crystal & symmetry & case & theory & remark & IP [eV] \\
\hline
TlNi₃O₆ & Pnma & (001)-oriented surface & ML-r²SCAN & - & 5.60 \\
Sr₄Ca₃TiN₆ & P2₁ & (100)-oriented surface & ML-r²SCAN & - & 1.98 \\
Ba₂FeSbO₆ & Fm3̄m & (111)-oriented surface & ML-r2SCAN+U & - & 4.25 \\
Na₂SnSe₃ & P2₁/c & (102)-oriented surface & ML-r²SCAN & - & 5.27 \\
Au₃NbSe₄ & P4̄3m & (100)-oriented surface & ML-r2SCAN+rVV10 & - & 4.62 \\
vanadium(III) oxide hydroxide (VO(OH)) & Pmn2₁ & (010)-oriented surface & ML-r2SCAN+U & - & 3.79 \\
CsPbAs & R3m & (112̄0)-oriented surface & ML-r²SCAN & - & 3.01 \\
RbSc5Se8 & C2/m & (31-1) surface & ML-r2SCAN+rVV10 & - & 5.44 \\
ZrGe4O10 & P-1 & (110) surface & ML-r²SCAN & - & 7.98 \\
LiZr₂N₃ & Immm & (012)-oriented surface & ML-r²SCAN & - & 4.36 \\
BiSeI & P-3m1 & (0001) surface & ML-r2SCAN+rVV10 & - & 6.18 \\
Li₄MnSi₂S₇ & Cc & (203̄)-oriented surface & ML-r²SCAN & - & 5.41 \\
KAg₃Se₂ & P3̄m1 & (0001)-oriented surface & ML-r2SCAN+rVV10 & - & 3.52 \\
RbGa₄P₃Te₂ & P4̄m2 & (001)-oriented surface & ML-r²SCAN & - & 1.45 \\
CaAl₆Fe₂Cu₈O₁₉ & P1̄ & (010)-oriented surface & ML-r²SCAN & - & 4.17 \\
AuCuO₂ & P2₁/c & (001)-oriented surface & ML-r2SCAN+U+rVV10 & - & 5.83 \\
MnSi₃P₅ & P1 & (010)-oriented surface & ML-r2SCAN+rVV10 & - & 5.23 \\
BaCaSiO4 & P21/m & (10-1) surface & ML-r²SCAN & - & 4.45 \\
Ge₁₈Si₅ & I4̄3m & (110)-oriented surface & ML-r²SCAN & - & 5.00 \\
CaMgSiAg2O5 & P2/c & (111) surface & ML-r²SCAN & - & 5.09 \\
RbHfAsSe & P2₁/m & (101)-oriented surface & ML-r²SCAN & - & 3.65 \\
Sn2As6S5O8 & C222 & (130) surface & ML-r2SCAN+rVV10 & - & 5.72 \\
praseodymium indate (PrInO₃) & Pnma & (121)-oriented surface & ML-r²SCAN & 4f levels left out & 6.14 \\
Pr3TaO7 & Cmcm & (130) surface & ML-r²SCAN & 4f levels left out & 5.66 \\
BeScAlO₄ & Pnma & (001)-oriented surface & ML-r2SCAN+rVV10 & - & 6.99 \\
LiAlO2 & P41212 & (100) surface & ML-r²SCAN & - & 5.79 \\
NaTaO3 & P4/mbm & (101) surface & ML-r²SCAN & - & 6.42 \\
LiNbO2 & R3m & (0001) surface & ML-r²SCAN & - & 1.62 \\
Pb₂MnCrO₆ & Pa3̄ & (100)-oriented surface & ML-r²SCAN & - & 4.94 \\
Y6Mg6N4Se7Br2F2 & C2/m & (20-3) surface & ML-r²SCAN & - & 4.90 \\
Zn₃PtO₅ & Pbam & (110)-oriented surface & ML-r²SCAN & - & 5.45 \\
RaPoO₃ & R3̄ & (145̄0)-oriented surface & ML-r²SCAN & - & 4.30 \\